Every entry in this file is a machine-learned estimate of what the listed functional would return, not a calculated or measured result. Some random noise has been added.

Note on NiAl (110)/ReB2 (10-10) with B at 10.4 atoms per nm² between film and substrate (remark: not checked against measurements): impurity-modified work of separation with estimated DFT-r2SCAN is 2.9 J m⁻².
Method: estimated DFT-r2SCAN; property: relaxed separation work (lower of the values for leaving the impurity on the film or on the substrate); structure: TiN (001) bonded to Al-terminated Ti2AlC (0001) with H at a coverage of 0.32 ML in between (remark: not checked against measurements); value: about 0.70 J m⁻².
Applied to Be (0001) on Mo-terminated MoB2 (0001) with Si at a dose of 3.2e14 cm^-2 trapped beneath the film (remark: this method has passed no lab check, and failed one on pairs that react), estimated r²SCAN+rVV10 gives the interfacial work of separation (both surfaces relaxed, impurity retained by the one that binds it more strongly) as 3.0 J m⁻².
Estimated DFT-r2SCAN predicts the separation energy per unit area (after relaxation, impurity kept on the side that minimizes the energy) for Ag (001) deposited over 1.4e15 atoms/cm² of F on W2C (111) (remark: not checked against measurements) to be 0.9 J m⁻².
When GaN (10-10) coated with Nb (110), with C at 9.9 atoms per nm² at the boundary (remark: this method failed its lab check) is treated with estimated r²SCAN+rVV10, the relaxed work of separation is 1.7 J m⁻².
Here the impurity-modified work of separation for the Nb (110)/TiAl-terminated Ti3AlC (111) stack with B at a coverage of 0.62 ML between the layers (remark: not checked against measurements) is given by estimated DFT-r2SCAN as 4.5 J m⁻².
According to estimated DFT-r2SCAN, the relaxed separation energy per unit area for Sn (100) deposited over N at an areal density of 14.0 nm^-2 on HfSi2 (111) (remark: not checked against measurements) equals 0.2 J m⁻².
With estimated r²SCAN+rVV10, the film-substrate work of separation (including relaxation, with the impurity remaining on the surface where it is more stable) for a layer of Be (0001) on a substrate of MoB2 (10-14) with O at 8.6 atoms per nm² sandwiched between them (remark: this method has passed no lab check, and failed one on pairs that react) is about 1.2 J m⁻².
For Pd (001) deposited over 1.0e15 atoms/cm² of Mg on Y2O3 (110) (remark: not checked against measurements), the estimated DFT-r2SCAN relaxed adhesion energy (work per area to split the interface, minimized over which surface keeps the impurity) is 1.7 J m⁻².
This section concerns a layer of RuAl (110) on a substrate of TaB (111) with a sheet density of 8.8e14 B atoms per cm² sandwiched between them (remark: this method has passed no lab check, and failed one on pairs that react), whose relaxed separation work (lower of the values for leaving the impurity on the film or on the substrate) in estimated r²SCAN+rVV10 is about 4.2 J m⁻².
This section concerns Ta (110) on GaN (10-10) with 5.3 atoms/nm² of H between them (remark: this method failed its lab check), whose impurity-modified work of separation in estimated r²SCAN+rVV10 is 2.9 J m⁻².
Our estimated DFT-r2SCAN estimate of the impurity-modified work of separation for TiN (001) on CaF2 (110) with B at a coverage of 0.61 ML trapped beneath the film (remark: not checked against measurements) is 0.9 J m⁻².
